According to ML-hybrid DFT (HSE06), O-site S in CaMgC2O6 [R-3, #148] (remark: further charges may be stable) has an E(0/−1) - E_VBM of 6.02 eV.

At the ML-DD-RSH-CAM level, interstitial Bi in SrBiFeO4 [P21/m] (remark: further charges may be stable) shows an E(0/−1) - E_VBM of 3.84 eV.

According to ML-r2SCAN+rVV10 with HSE06 band edges, the H interstitial in VS3 [P21/c, #14] (remark: further charges may be stable) has an E(0/−1) - E_VBM of 0.89 eV.

According to ML-r2SCAN with HSE06 band edges, Nb-site Ti in NbMg2N3 [C2/c, #15] (remark: further charges may be stable) has an E(0/−1) - E_VBM of 0.07 eV.

At the ML-hybrid DFT (HSE06) level, Ge-site B in CdAg2GeTe3Se [Cm, #8] (remark: further charges may be stable) shows an E(0/−1) - E_VBM of 0.06 eV.

According to ML-r2SCAN+rVV10 with HSE06 band edges, P on Si's site in Si2Se3S [Cm] (remark: further charges may be stable) has an E(0/−1) - E_VBM of 1.86 eV.

At the ML-r2SCAN+rVV10 with HSE06 band edges level, Hf-site Co in HfS2 [P-3m1, #164] (remark: further charges may be stable) shows an E(0/−1) - E_VBM of 0.47 eV.

At the ML-r2SCAN with HSE06 band edges level, O-site N in CaSeO4 [I41/a, #88] (remark: further charges may be stable) shows an E(0/−1) - E_VBM of 2.95 eV.